Os(0001) on KCl(001) (rock salt structure) by ML-r²SCAN+rVV10 (remark: this method failed a lab check) -> interfacial cleavage energy 0.44 J m-2
InSb₀.₂₅As₀.₇₅/Al₀.₃₇₅In₀.₆₂₅As on a (110) In₀.₈₁₂₅Ga₀.₁₈₇₅As₀.₃₁₂₅P₀.₆₈₇₅ substrate by ML-HSE06 with spin–orbit coupling (remark: this method failed a lab check) -> conduction band lineup (second layer measured from the first layer) 0.39 eV
Ni(NO3)2 (Pmc21), (010) surface by ML-r²SCAN+U+rVV10 -> E_surf 0.31 J m-2
strontium lanthanum yttrium telluride Sr₃LaY₂Te₆ (C2/m) by ML-HSE -> predicted electronic band gap 0.00 eV
double perovskite La₂MgPtO₆, Hf-on-La substitution by an ML model of the study of a defect (r²SCAN+rVV10, against HSE06's band edges, with one trapped carrier's self-interaction removed) (remark: further charges may be stable) -> E_f(defect) at E_F = (E_V + E_C)/2 for the most favorable chemical potentials 2.23 eV
Ag(111) on NiSi2(111) (fluorite structure) by ML-r²SCAN+rVV10 (remark: this method failed a lab check) -> interfacial cleavage energy 2.01 J m-2
platinum diselenide (PtSe₂) (P3̄m1), neutral vacant Se site, selenium chemical potential at its upper limit by ML-r²SCAN -> E_f 2.04 eV
BaHf gate electrode on amorphous HfO₂, interfacial oxygen 4.5 nm⁻² by ML-r²SCAN (remark: a learned potential made the glass) -> ideal work of separation with unrelaxed surfaces 2.83 J m-2
Ca–Cu–B metallic glass (54 at.% Ca, 34 at.% Cu and 12 at.% B) by ML-r²SCAN (remark: a learned potential made the glass) -> formation energy relative to the pure elements 0.00 eV/atom
silver barium oxide AgBa₃O₆ (P2/m) by ML-HSE -> predicted electronic band gap 1.44 eV
strontium pyrovanadate (Sr₂V₂O₇) (Pmmm), (001)-oriented surface by ML-r²SCAN -> E_surf 0.47 J m-2
body-centered cubic molybdenum, isolated Zr solute atom by ML-r²SCAN -> heat of solution with respect to the pure elemental solute -0.18 eV
NaNbO₃/KTaO₃ on a (001) SrSnO₃ substrate by an ML model of a dielectric-dependent hybrid with spin–orbit coupling (remark: this method failed a lab check) -> valence band lineup (first layer measured from the second layer) 0.21 eV
Ti-Pd-Bi compound Ti₆PdBi₂ (P6̄2m) by ML-r²SCAN -> formation energy from the elements -0.25 eV/atom
germanium(IV) nitride (Ge₃N₄) (Cm) by ML-r²SCAN -> formation energy from the elements -0.08 eV/atom
β-Ga₁.₂₅Al₀.₇₅O₃/β-Ga₀.₇₅Al₁.₂₅O₃ on a (001) β-Al₀.₂₅In₀.₂₅Ga₁.₅O₃ substrate by an ML model of a dielectric-dependent hybrid with spin–orbit coupling (remark: this method failed a lab check) -> valence band lineup (first layer measured from the second layer) 0.15 eV
TaNb2C4 (Pmmm) by ML-r²SCAN -> formation energy from the elements -0.37 eV/atom
amorphous Al0.8Ho0.2O1.5 on GaAs by ML-r²SCAN with hybrid band edges (remark: a learned potential made the glass; this method failed a lab check; 4f levels left out) -> ΔE_c (insulator minus the semiconductor) 2.21 eV
LiI·2H₂O (P1̄) by ML-r²SCAN+rVV10 -> formation energy from the elements -1.16 eV/atom
Na2CeTa5Re6Ni3O39 (P3) by ML-r²SCAN+U -> G-modulus 29.3 GPa
Nb₂Sn₂GeIrRu₂ (Pm) by ML-r²SCAN -> formation energy from the elements -0.32 eV/atom
Pm-3n Nb3Au(110) on Pnma PbBr2(001) by ML-r²SCAN+rVV10 (remark: this method failed a lab check) -> work of separation (WoS) 1.59 J m-2
a-GaSnOx (Ga:Sn = 88:12) by ML-r²SCAN+rVV10 (remark: a learned potential made the glass) -> E-modulus 124 GPa
zinc nickel arsenide Zn₂NiAs₂ (C2/m) by ML-r²SCAN -> predicted electronic band gap 0.00 eV